At the ML-r2SCAN+rVV10 with HSE06 band edges level, a silver selenate (011)/cuprous oxide (110) junction shows a valence band discontinuity ΔEv (positive if higher in Ag2SeO4) of -1.1 eV.
At the ML-r2SCAN+rVV10 with HSE06 band edges level, a niobium dioxide (100)/bismuth germanate (110) junction shows a valence band discontinuity ΔEv (positive if higher in NbO2) of 2.4 eV.